Machine-learning estimates, not calculations

Q: What does estimated r2SCAN+rVV10 give for Pnma PtSi(011) on P-62m Pd2Ge(10-10)?
A: The work of separation W_sep is 2.7 J m-2.

Task: estimate the estimated r2SCAN+rVV10 result for I4/mmm SrGa4(112) on P21/m Pt6Si5(001).
Answer: work of separation W_sep 2.3 J m-2

Task: estimate the estimated r2SCAN+rVV10 result for a NbP(101) (I4_1md)/Ho(0001) (P6_3/mmc) stack.
Answer: work of separation W_sep 4 J m-2

Task: estimate the estimated r2SCAN+rVV10 result for a PrNbO4(22-1) (C2/c)/La3TaO7(110) (Cmcm) stack.
Answer: work of separation W_sep 1.7 J m-2

Q: What does estimated r2SCAN+rVV10 give for an YNi2(110) (Fd-3m)/Ba5Nb4O15(0001) (P-3m1) stack (remark: this method failed a lab check: work of separation)?
A: The work of separation W_sep is 1.5 J m-2.

Q: What does estimated r2SCAN+rVV10 give for an Er(0001) (P6_3/mmc)/AlN(0001)A (P6_3mc) stack (remark: this method failed a lab check: work of separation)?
A: The work of separation W_sep is 3.7 J m-2.

Q: What does estimated r2SCAN+rVV10 give for a film of Ce(001) on SiC(110) (zinc blende type) (remark: this method failed its lab check)?
A: The work of separation W_sep is 3.2 J m-2.

Task: estimate the estimated r2SCAN+rVV10 result for an Y4C5(010) (Pbam)/Ca2Sn(100) (Pnma) stack (remark: this method failed a lab check: work of separation).
Answer: work of separation W_sep 1.4 J m-2